Calculated results with some random noise added

Crystal & Space group & Case & Functional & Remark & Result \\
\hline
monoclinic hafnia & P2$_1$/c & Ba-W pair ($\mathrm{Ba_{Hf}}$–$\mathrm{W_{Hf}}$) & approximate HSE & - & (0/+1) donor level above the valence band 0.74 eV \\
cubic scandia & - & F-N pair ($\mathrm{F_{O}}$–$\mathrm{N_{O}}$) & approximate HSE & the host may rearrange around F_O–N_O(+5) & (+3/+5) transition level above the valence band 1.21 eV \\
HZO (HfZrO$_4$) & Pc & Ta-vacancy pair ($\mathrm{Ta_{Hf}}$–$\mathrm{Va_{Hf}}$), alloy with ordered site occupancy & approximate HSE & Ta_Hf–v_Hf(-4) may not be converged & (-4/-3) transition level above the valence band 5.02 eV \\
zinc(II) selenide (ZnSe) & - & Al-vacancy pair ($\mathrm{Al_{Zn}}$–$\mathrm{Va_{Se}}$) & approximate HSE & the host may rearrange around Al_Zn–v_Se(-1) & (-1/+1) transition level above the valence band 1.91 eV \\
beta-gallium(III) oxide & C2/m & Mg-Zn pair ($\mathrm{Mg_{Ga}}$–$\mathrm{Zn_{Ga}}$) & approximate HSE & - & (-1/0) acceptor level above the valence band 1.11 eV \\
α-aluminum oxide & - & C-Y pair ($\mathrm{C_{O}}$–$\mathrm{Y_{Al}}$) & approximate HSE & C_O–Y_Al(+4) may not be converged; the host may rearrange around C_O–Y_Al(+4) & (+3/+4) transition level above the valence band 1.24 eV \\
zinc-blende SiGe & F-43m & C-vacancy pair ($\mathrm{C_{Si}}$–$\mathrm{Va_{Si}}$), alloy with ordered site occupancy & approximate HSE & C_Si–v_Si(-2) can rearrange into a lower defect; C_Si–v_Si(-3) can rearrange into a lower defect; C_Si–v_Si can rearrange into a lower defect; at or just beyond a band edge in HSE06 & (-3/-2) triple acceptor level above the valence band 1.06 eV \\
gallium(III) nitride (GaN) & - & F-Sn pair ($\mathrm{F_{N}}$–$\mathrm{Sn_{Ga}}$) & approximate HSE & - & (+1/+3) transition level above the valence band 1.08 eV \\